Estimated by a model fitted to DFT

Formula	Symmetry	System	Theory	Remark	Result
hexagonal La2O3	-	Zn at a site normally held by La as a nearest neighbour of Si substituting for O	ML-predicted HSE06	-	equilibrium binding energy at mid-gap 2.86 eV
cubic diamond (carbon)	-	pair made of substitutional B and a vanadium interstitial	ML-HSE06	-	complex binding energy for EF at the VBM (positive means attraction) 2.77 eV
beta-Ga2O3	-	extra, interstitial O atom beside a Ga vacancy	ML-estimated HSE06	shallow levels aren't counted	ε(-2/-3) referenced to the valence band edge 2.91 eV
silicon	-	complex of an extra, interstitial Fe atom and interstitial Na	ML-HSE06	shallow levels aren't counted	E(+2/+1) − E_VBM 0.33 eV
lithium tantalate	R3c	interstitial vanadium diffusion, rhombohedral, q = +1	ML-estimated DFT (r2SCAN)	-	migration barrier 1.73 eV
ZrSiO4	I41/amd	single Ti atom replacing Si directly beside a single Hf atom replacing Si	estimated HSE06	shallow levels aren't counted	0/-1 level relative to the VBM 5.03 eV
sphalerite-type CdTe	-	B-on-Cd substitution immediately neighbouring the F_Te substitutional defect	ML-HSE06	-	binding energy (positive if they attract) (Fermi level at mid-gap) -0.05 eV
InGaZnO4	P2/m	complex of Li at a Zn site and Zr on the Ga site, an ordered alloy	estimated HSE06	-	energy gain upon Li_Zn(0) + Zr_Ga(+1) → Li_Zn–Zr_Ga(+1) 0.14 eV
rock-salt MgO	-	nearest-neighbor pair of Zr in place of one Mg atom and a Na_Mg substitution	ML-predicted HSE06	-	binding energy of the pair in charge state -1 0.12 eV
zinc-blende GaAs	F-43m	Ta on Ga's site next to interstitial Li	ML-estimated HSE06	-	binding energy (positive if they attract) (Fermi level at the conduction band's bottom) 0.19 eV
sapphire (Al2O3)	-	Fe_Al-N_O complex	estimated HSE06	shallow levels aren't counted	depth of the 0/-1 level below the CBM 5.08 eV
monoclinic HfO2	-	complex of the Sr-on-Hf substitution and a single Li atom replacing Hf at nearest-neighbour separation	ML-predicted HSE06	shallow levels aren't counted	thermodynamic -1/-3 level above the valence band 1.66 eV
tetragonal SrTiO3	-	Cd-on-Ti substitution immediately neighbouring the Be-on-Sr substitution	ML-HSE06	-	defect-pair binding energy for Be_Sr(0) + Cd_Ti(-2) → Be_Sr–Cd_Ti(-2) 0.24 eV
HfZrO4	Pc	Ta_Hf substitutional defect with Sc occupying one Zr site as its nearest neighbour, an ordered alloy	estimated HSE06	shallow levels aren't counted	-4/-5 level, VBM-referenced 5.56 eV
wurtzite GaN	-	interstitial N atom directly beside Ca occupying one Ga site	ML-HSE06	-	binding energy (attraction positive) for Ca_Ga(-1) + N_i(0) → Ca_Ga–N_i(-1) 0.42 eV
α-quartz SiO2	-	Al_Si-Si_i pair	estimated HSE06	-	energy released by the reaction Al_Si(-1) + Si_i(-1) → Al_Si–Si_i(-2) -0.55 eV